# Learned estimates of DFT results for known or invented materials

At the ML-DFT (r2SCAN) level, an amorphous SiO2/HfO2 stack with an oxide layer whose cations are 75% tantalum and 25% aluminum (remark: a learned potential made the glass; this method failed a lab check; the HfO2 is largely crystalline) shows a V_t shift of -0.032 V.
At the ML-r²SCAN+rVV10 level, monoclinic AuSeBr (space group P21/c) shows an effective mass of holes of 1.50 m0.
At the ML-r²SCAN+rVV10 with HSE06 band edges level, Im-3m Mo(110) on Pnma Ca2Sn(001) (remark: this method failed a lab check) shows an n-SBH of 0.40 eV.
According to ML-DFT (r2SCAN), (Hf0.5Sn0.42Ge0.08)O2 glass (remark: a learned potential made the glass) has a low-frequency dielectric constant of 15.9.
According to ML-r²SCAN+rVV10, amorphous Si22Se78 (remark: a learned potential made the glass) has a dens. of 3.61 g cm⁻³.
According to ML-DFT (r2SCAN), hexagonal titanium gallium carbide (Ti2GaC) (space group P63/mmc) has a ρ(300 K) of 14.4 micro-ohm cm.
At the ML-r²SCAN+rVV10 with HSE06 band edges level, BaPdS2(110) on a Bi2Se3O10(110) substrate shows a valence band lineup (BaPdS2 measured from Bi2Se3O10) of 2.92 eV.
According to ML-DFT (r2SCAN), the (100) surface plane of cubic lanthanum yttrium silver selenide (La5Y5Ag2Se16) (space group F-43m) has a surface energy σ of 0.58 J/m^2.
At the ML-DFT (r2SCAN) level, tetragonal Na2CuPS4(100) (space group I-4) (from the bulk band edges) shows an IP of 5.63 eV.
According to ML-r²SCAN+rVV10, orthorhombic Sr2Ca2GeTe2(110) (space group Fdd2) has an IP of 3.49 eV.
According to ML-r²SCAN+rVV10 with HSE06 band edges, a film of Ta(100) on CaH2(011) (remark: this method failed a lab check) has an n-SBH of 0.73 eV.
At the ML-r²SCAN+rVV10 with HSE06 band edges level, CuAu(101) deposited on La2O3(0001) (A-type sesquioxide structure) shows an n-SBH of 2.65 eV.
According to ML-DFT (r2SCAN), monoclinic ZrAlSiN (space group C2/m) has a bare plasma frequency ω_pl of 3.04 eV.
According to ML-DFT (r2SCAN), AlGaSb2(001) with a Mo2S3 overlayer has an interfacial energy of 0.22 J/m^2.
According to ML-DFT (r2SCAN), the (211) surface plane of tetragonal Sr3Au2Al7 intermetallic (space group I4/mcm) has a surface energy σ of 0.86 J/m^2.
At the ML-r²SCAN+rVV10 level, amorphous Si79Al13La8 oxide (remark: a learned potential made the glass) shows a Young's modulus (Y) of 68 GPa.
According to ML-DFT (r2SCAN), trigonal Gd2Sc9AlIn2Pb6 (space group P-3) has an estimated energy gap of 0.00 eV.
At the ML-DFT (r2SCAN) level, the (011) surface of Tb2TeO2 (space group Immm) (remark: 4f levels left out) shows an IP of 4.67 eV.
According to ML-r²SCAN+rVV10 with HSE06 band edges, monolayer arsenene on Sc(0001) (remark: this method failed a lab check) has an n-SBH of 1.18 eV.
At the ML-DFT (r2SCAN) level, Sr4N2Se (space group Cmcm) (remark: without LO-TO splitting) shows a highest-frequency Γ mode without LO–TO splitting of 431 cm⁻¹.
According to ML-r²SCAN with HSE06 band edges, F-terminated diamond(111) with a HfGe2 overlayer (remark: this method failed a lab check) has an n-SBH of 0.42 eV.
At the ML-DFT (r2SCAN) level, Ba2Ca3 (space group Cmce) shows a bulk elastic modulus of 11.9 GPa.
According to ML-DFT (r2SCAN), the (411) surface of Ta5As3 (space group I4/mcm) has a work function of 4.02 eV.
According to ML-DD-RSH-CAM, Se on Sn's site in SnCdSe2 (space group P-4m2) (remark: further charges may be stable) has a transition level ε(1+/0) measured from the VBM of 0.11 eV.
According to ML-r²SCAN+rVV10, orthorhombic CaY2Po4 (space group Pnnm) (remark: without LO-TO splitting) has a highest-frequency Γ mode without LO–TO splitting of 193 cm⁻¹.
At the ML-DFT (r2SCAN) level, trigonal NbTe4PbO11 (space group P-3m1) shows an estimated energy gap of 0.00 eV.
According to ML-r²SCAN+rVV10 with HSE06 band edges, CuAu(101) deposited on MoO3(100) (molybdite structure) has an n-SBH of 0.39 eV.
At the ML-DFT (r2SCAN) level, cubic strontium protactinium vanadium oxide (Sr2PaVO6) (space group Fm-3m) shows an effective mass of holes of 6.0 m0.
At the ML-r²SCAN with HSE06 band edges level, Mg2Er on Si(001), with segregated As (remark: this method failed a lab check; 4f levels left out) shows an n-SBH of 0.13 eV.
According to ML-r²SCAN+rVV10 with HSE06 band edges, HfS2(0001) on a Cu2O(111) substrate has a valence band lineup (HfS2 measured from Cu2O) of -0.76 eV.
According to ML-hybrid DFT (HSE06), YP3O9 (space group P21/m) has an ε_inf of 2.45.
At the ML model of the study of adsorption in HSE06+D4 (starting from r²SCAN's structures) level, the (0001) surface of AgGeTeSe (space group R3m) shows an adsorption energy ΔE_O calculated with HSE06+D4 of 1.65 eV.